Estimates, from a fitted model

For each compound: ML-estimated compression modulus [GPa]; ML-estimated Debye characteristic temperature [K]; ML-estimated linear thermal expansion coefficient [10⁻⁶/K]; ML-estimated highest optical phonon frequency [cm⁻¹]
CeBe3TiS7, 69 398 11.7 610
TiC0.9009N0.0091, 240 936 8.2 600
Ba2ErGaS5, 51 260 12.3 400
Al2GaRh, 130 404 12.0 400
CeInFe2, 90 247 13.8 260
trigonal Ti10GeSi6 (P-31m), 140 560 10.2 470
Tm2W2O7, 180 398 7.4 720
cubic Mn3N0.0294S0.9506O0.05 (Pm-3m), 100 387 16.2 430
Zr6O5, 190 474 8.5 520
Nb2PbC, 160 297 8.7 620
Zr2RhPdSi2, 180 386 9.3 390
Sr2MnCu2(BiO4)2, 74 311 12.5 620
AgNbCl6, 17 160 26.8 370
PSe2, 16 157 22.0 500
Li3N7O12, 18 294 33.0 1600
Gd2VF2, 75 284 13.6 320
LiMnF3, 74 466 19.6 520
ZnMoAs2C3, 49 297 9.2 1300
S0.96Te0.04, 10 181 29.3 500
NiAg3PHClO5, 67 237 16.9 1800
MnZn2O4, 170 481 10.7 660
La8RbTe2O8, 79 258 14.1 480
Ni5S7, 100 400 12.0 380
ZrCoIr, 220 320 8.7 280